Estimated by a model fitted to DFT

Crystal, Method, Remark, Work of separation [J/m2]
Fm-3m Li2Te(111)/P-4m2 Ga2AsP(100) [zincblende (110)] junction, estimated r2SCAN+rVV10, -, 0.47
R-3m Y2C(0001)/P6_3/mmc Cr2AlC(10-10) junction, estimated r2SCAN+rVV10, -, 2.16
I-43m Pd16S7(110) on F-43m CdSe(110), estimated r2SCAN+rVV10, this method failed a lab check: work of separation, 1.31
P4mm BaTiO3(110) on P-4m2 InGaAs2(112) [zincblende (110)], estimated r2SCAN+rVV10, -, 1.14
Pmmn Cu3Al(100)/Fd-3m C(111) junction, estimated r2SCAN+rVV10, this method failed a lab check: work of separation, 4.49
P-6m2 MoC(10-10)/Pm-3m NbRh3(111) junction, estimated r2SCAN+rVV10, -, 5.27
P4/nmm ZrSiS(001)/P6_3/mmc VP(10-10) junction, estimated r2SCAN+rVV10, -, 0.36
Im-3m W(100)/Fm-3m ScSb(100) junction, estimated r2SCAN+rVV10, -, 2.89